cubic Cu$_{8}$MgMn$_{7}$Pd$_{48}$ in Pn-3, no. 201; ML-r²SCAN; E$_{coh}$ (SOC): 4.19 eV/atom
cubic Bi$_{19}$La$_{12}$Zn$_{6}$ in I-43d, no. 220; ML-r2SCAN+rVV10; E$_{coh}$ (SOC): 3.51 eV/atom
BaSr2Al3Ga3Te12 in Fdd2; ML-r2SCAN+rVV10; E$_{coh}$ (SOC): 3.46 eV/atom
cubic CdCl$_{6}$Cs$_{2}$Sn in Fm-3m, no. 225; ML-r2SCAN+rVV10; E$_{coh}$ (SOC): 3.14 eV/atom
tetragonal Ga$_{3}$InLa$_{2}$Rh$_{4}$ in P-4m2, no. 115; ML-r²SCAN; E$_{coh}$ (SOC): 4.76 eV/atom
hexagonal AuGa$_{3}$P$_{2}$Sr$_{3}$ in P-62m, no. 189; ML-r²SCAN; E$_{coh}$ (SOC): 3.46 eV/atom
tetragonal AlNi$_{9}$Sc$_{2}$ in P4/mmm, no. 123; ML-r²SCAN; E$_{coh}$ (SOC): 4.79 eV/atom
monoclinic AlIr$_{8}$Zn$_{2}$ in C2/m, no. 12; ML-r²SCAN; E$_{coh}$ (SOC): 5.49 eV/atom
LaPaBi5Os2O16 in P-1; ML-r2SCAN+rVV10; E$_{coh}$ (SOC): 5.11 eV/atom
orthorhombic SSnTi$_{2}$ in Cmcm, no. 63; ML-r²SCAN; E$_{coh}$ (SOC): 4.76 eV/atom
monoclinic F$_{2}$ORu in P2$_{1}$, no. 4; ML-r²SCAN; E$_{coh}$ (SOC): 4.31 eV/atom
hexagonal Cu$_{6}$GeS$_{8}$W in P6$_{3}$mc, no. 186; ML-r²SCAN; E$_{coh}$ (SOC): 4.12 eV/atom